compound	symmetry	method	predicted change in the smallest direct energy gap per unit volumetric strain [eV]
SrZrTi₃N₆	R3	ML-r2SCAN	0.94
Cu₂CaF₆	Pnnm	ML-r2SCAN	1.42
Li₃Ag(NO₃)₄	R32	ML-r2SCAN	0.99
ordered Sn₀.₂₅Ge₀.₇₅Te	R3m	ML-r2SCAN+rVV10	3.25
CsMgPO₄	Pnma	ML-r2SCAN	-5.20
Ba₃Sr₄Sn₃O₁₃	P1	ML-r2SCAN	-7.47
Ca₃Y₄B₈S₂₁	Cmcm	ML-r2SCAN	1.20
Li₂CuO₂	Fm-3	ML-r2SCAN+U	-0.08